CaPtF6(01-12) grown on Nb3Ge(110)
functional: ML-r2SCAN+rVV10
remark: this method failed a lab check
work of separation (WoS): 5.02 J m⁻²

Cu2CdSiS4(010) grown on ZrB2(10-11)
functional: ML-r2SCAN+rVV10
remark: this method failed a lab check
work of separation (WoS): 1.29 J m⁻²

hexagonal C(0001) grown on CoGa3(111)
functional: ML-r2SCAN+rVV10
remark: this method failed a lab check
work of separation (WoS): 0.34 J m⁻²

Cmcm VB(010) on R-3m MoB2(01-12)
functional: ML-r2SCAN+rVV10
remark: this method failed a lab check
work of separation (WoS): 5.67 J m⁻²

Sc3InN(100) grown on Bi2O3(010)
functional: ML-r2SCAN+rVV10
remark: this method failed a lab check
work of separation (WoS): 3.05 J m⁻²

I-42d SiO2(101) on P6/mmm MgB2(0001)
functional: ML-r2SCAN+rVV10
remark: this method failed a lab check
work of separation (WoS): 2.71 J m⁻²

LaSn3(111) grown on KAs(001)
functional: ML-r2SCAN+rVV10
remark: this method failed a lab check
work of separation (WoS): 0.50 J m⁻²

AlGaAs2(100) [zincblende (110)] grown on Ba2SnO4(001)
functional: ML-r2SCAN+rVV10
remark: this method failed a lab check
work of separation (WoS): 0.69 J m⁻²